Formula; Symmetry; System; Method; Remark; Trap level Et − Ev (0/-) [eV]
MgSn(BO3)2; R-3; Si on B's site; ML-DD-RSH-CAM; further charges may be stable; 7.0
palladium nitrate; P2₁/c; point defect V_O; ML-DD-RSH-CAM; further charges may be stable; 4.4
CaSc₂Te₄; Pnma; point defect Ca_Sc; ML-HSE06; further charges may be stable; 0.0
Cu2ZnSiTe2S2; P1; N on Te's site; ML-r2SCAN+rVV10 with HSE06 band edges; further charges may be stable; 0.0
rubidium calcium fluoride; P6₃/mmc; point defect Li_Ca; ML-DD-RSH-CAM; further charges may be stable; 4.1
Ba₄Hf₃O₁₀; I4/mmm; point defect Co_Hf; ML-r2SCAN with HSE06 band edges; further charges may be stable; 1.6
SrScAsO; R3m; point defect As_O; ML-DD-RSH-CAM; further charges may be stable; 0.3
strontium metasilicate; C2/c; point defect Li_Sr; ML-DD-RSH-CAM; further charges may be stable; 2.7
PdSe2; Pbca; As on Se's site; ML-HSE06; further charges may be stable; 0.1
Cu2InAlTe4; I-42m; Be on Al's site; ML-HSE06; further charges may be stable; 0.0
Ga₂AlN₃; Imm2; point defect Hf_Ga; ML-HSE06; further charges may be stable; 4.0
gallium(II) sulfide; P6₃/mmc; point defect As_S; ML-r2SCAN+rVV10 with HSE06 band edges; further charges may be stable; 0.5